Surrogate-model predictions (not calculations):

[ML-r2SCAN meta-GGA] MgTa2(P2O7)3 [#14], neutral tantalum vacancy, under tantalum-rich conditions: energy of formation = 16.5 eV
[ML-r2SCAN+rVV10] amorphous Ta0.39Zn0.36Ga0.13Si0.12Ox (remark: a learned potential made the glass): E_form = -2.5 eV per atom